Task: estimate the ML-r2SCAN meta-GGA result for GdSiPN₄(1 0 0) (I4̄).
Answer: VBM depth below vacuum 5.66 eV

Task: estimate the ML-r2SCAN meta-GGA result for Th₈Te₄S₃O₂₁(0001) (P3̄1c).
Answer: VBM depth below vacuum 5.47 eV

Q: What does ML-HSE06 hybrid DFT give for TaTlO₃(3 0 2) (P4₁2₁2) (from the bulk band edges)?
A: The VBM depth below vacuum is 6.41 eV.

Task: estimate the ML-r2SCAN meta-GGA result for NbTaO₂N₂ (C2/m).
Answer: predicted bandgap energy 2.27 eV